| Compound | Symmetry | Case | Functional | Remark | Result |
|---|---|---|---|---|---|
| PtSi on AlN(0001) | - | - | ML-r2SCAN | - | interfacial energy 1.6 J m⁻² |
| Sn3Te2 | I4/mmm | (001) facet | ML-r2SCAN+D4 | - | E_vac − EF 4.2 eV |
| Sn2Zr3B4 | P-3m1 | - | ML-PBEsol, from the Fermi surface | - | ⟨ωp⟩ 4.0 eV |
| melt-quenched amorphous Si14Sb47Te39 (at.%) | - | - | ML-r2SCAN+rVV10 | a learned potential made the glass | Young's modulus of elasticity 24 GPa |
| Si21MoH32O15 | P1 | - | ML-r2SCAN+rVV10 | - | valence-band hole effective mass 12 m₀ |
| Ti16Sb3P3C7 | P-6m2 | - | ML-r2SCAN | - | electrical resistivity at 300 K 50 uOhm cm |
| Cu3Au(111) coating on Y2SiO5(001) | - | - | ML-r2SCAN+rVV10 with HSE06 band edges | - | Ec − EF at the interface 3.5 eV |
| RbBrF2 | R-3m | (01-12) surface, from the bulk band edges | ML-r2SCAN | - | ionization potential 6.4 eV |
| NiIn2TiO6 | R3 | neutral O vacancy, O-rich | ML-r2SCAN | - | defect formation enthalpy ΔHf 4.4 eV |
| melt-quenched amorphous Ga43S57 (at.%) | - | - | ML-r2SCAN+D3 | a learned potential made the glass | estimated bandgap without tail states 2.5 eV |
| In0.8125Al0.125Ga0.0625P/InxGa1−xP (x = 0.125) heterostructure, pseudomorphic on GaAs(110) | - | - | ML-HSE06+SOC | this method failed a lab check | valence band discontinuity ΔEv (positive if higher in In0.8125Al0.125Ga0.0625P) 0.0 eV |
| NaTi3CoPO9 | C2/c | - | ML-r2SCAN | - | valence-band hole effective mass 13 m₀ |
| Ca3Y2Sb4 | P212121 | - | ML-r2SCAN | - | E_f -1.3 eV atom⁻¹ |
| Al2BeTe3Se | P1 | - | ML-r2SCAN and r2SCAN+rVV10 | - | static εr 9 |
| melt-quenched amorphous Si0.75La0.25O1.18N0.46 | - | - | ML-r2SCAN | a learned potential made the glass | static relative permittivity 10 |
| ZrCa2O4 | Pbam | Mn-on-Zr substitution | ML-r2SCAN with HSE06 band edges | further charges may be stable | (+/0) charge transition level above the VBM 1.1 eV |